These calculated values have been blurred a little, so none is exact

At the approximate HSE06 hybrid DFT level, H_i-Ti_Hf in monoclinic hafnium(IV) oxide shows a transition level above valence band (0/-2) of 4.39 eV.